Surrogate-model predictions

With ML-DFT-HSE06, we obtain for Ge on Ga's site next to interstitial vanadium (V, which isn't a vacancy) in beta-Ga2O3 (space group C2/m) an E_bind for Ge_Ga^• + vanadium_i^× -> (Ge_Ga–vanadium_i)^• (positive if bound) of 0.07 eV.

With surrogate HSE06, we obtain for Lu at a site normally held by Hf as a nearest neighbour of C occupying one O site in o-HfO2 (space group Pca21) a reaction energy gain for C_O(-2) + Lu_Hf(-1) → C_O–Lu_Hf(-3) of -0.62 eV.

Calculations on a single Ca atom replacing Ge with C on the O sublattice as its nearest neighbour in tetragonal GeO2 with ML-predicted HSE06 yield a binding energy (positive if they attract) (C_O(+1) + Ca_Ge(-2) → C_O–Ca_Ge(-1)) of 1.44 eV.

With estimated HSE06, we obtain for a complex of vanadium on the C site and Cl on the C site in 4H-SiC an E$_{bind}$ (neutral pair from neutral constituents, positive if bound) of 1.08 eV.

Calculations on an interstitial Fe atom and Ti on the Al sublattice side by side in sapphire (Al2O3) with ML-estimated HSE06 yield a binding energy for all-neutral constituents of 0.75 eV.

With ML-estimated HSE06, we obtain for Sn at a Ga site beside Cd in place of one Ga atom in zinc-blende GaAs a neutral binding energy of 1.62 eV.

Calculations on the Cd_In-Te_O pair in bixbyite In2O3 with estimated HSE06 yield a binding energy of the neutral pair of 1.39 eV.

Calculations on substitutional Fe on the B site paired with an interstitial Ni atom at nearest-neighbour distance in zinc-blende BAs with ML-predicted HSE06 yield a binding energy associated with Fe_B(-1) + Ni_i(0) → Fe_B–Ni_i(-1) of 0.33 eV.